Surrogate-model predictions

Crystal & Symmetry & Case & Theory & Remark & Result \\
\hline
IGZO (InGaZnO$_{4}$) & P2/m & N-Zn pair (N$_{O}$–Zn$_{Ga}$), ordered arrangement of the alloy atoms & surrogate HSE06 hybrid DFT & shallow levels aren't counted & transition level ε(4+/3+) measured from the VBM 0.8 eV \\
B4 zinc oxide & - & Mn-K pair (Mn$_{Zn}$–K$_{i}$) & ML-HSE06 hybrid DFT & shallow levels aren't counted & transition level ε(2+/+) measured from the VBM 0.44 eV \\